# Surrogate-model predictions for possibly hypothetical materials (not calculations)

When a (0001)-oriented surface of trigonal Ba₈Ir₇ZrTe₈O₄₈ (P312) is calculated with ML-r2SCAN meta-GGA, the surface energy is 0.8 J/m².
We ran ML-RPBE on a (13-1)-oriented surface of monoclinic InNa₂As₃ (Cc) and found that its surface energy is 0.2 J/m².